Machine-learning estimates, not calculations

bcc W(110)/orthorhombic KAuO₂(011) interface / surrogate r²SCAN+rVV10 (remark: this method failed a lab check: work of separation) / ideal work of separation (W_sep) 3.63 J/m^2
cubic KNiF₃(100)/orthorhombic FeP₂(101) interface / surrogate r²SCAN+rVV10 / ideal work of separation (W_sep) 0.9 J/m^2
cubic ScPd₃(110)/cubic AgBr(100) interface / surrogate r²SCAN+rVV10 (remark: this method failed a lab check: work of separation) / ideal work of separation (W_sep) 1.67 J/m^2
rhombohedral Bi(011̄2)/monoclinic Ni₃Sn₄(100) interface / surrogate r²SCAN+rVV10 / ideal work of separation (W_sep) 1.69 J/m^2
hexagonal Hf₃Al₃C₅(0001)/tetragonal SnF₄(001) interface / surrogate r²SCAN+rVV10 (remark: this method failed a lab check: work of separation) / ideal work of separation (W_sep) 3.81 J/m^2
hexagonal Re(0001)/cubic InSb(111)A interface / surrogate r²SCAN+rVV10 (remark: this method failed a lab check: work of separation) / ideal work of separation (W_sep) 2.2 J/m^2
AlB2-type ThNi₂(0001)/cubic SrO(100) interface / surrogate r²SCAN+rVV10 (remark: this method failed a lab check: work of separation) / ideal work of separation (W_sep) 1.28 J/m^2
cubic ScS(100)/rhombohedral KYS₂(101̄4) interface / surrogate r²SCAN+rVV10 (remark: this method failed a lab check: work of separation) / ideal work of separation (W_sep) 0.47 J/m^2
cubic Co₂MnSi(110)/cubic TmAu(110) interface / surrogate r²SCAN+rVV10 / ideal work of separation (W_sep) 3.02 J/m^2
P-4m2 Ga2AsP(001) [zincblende (100)] on Fd-3m MgIn2S4(100) / surrogate r²SCAN+rVV10 / ideal work of separation (W_sep) 0.94 J/m^2
Fm-3m Cu(100) on Pna21 MgGeN2(120) / surrogate r²SCAN+rVV10 (remark: this method failed a lab check: work of separation) / ideal work of separation (W_sep) 2.18 J/m^2
rhombohedral Pd₂₀Te₇(112̄0)/tetragonal SnO₂(100) interface / surrogate r²SCAN+rVV10 (remark: this method failed a lab check: work of separation) / ideal work of separation (W_sep) 0.78 J/m^2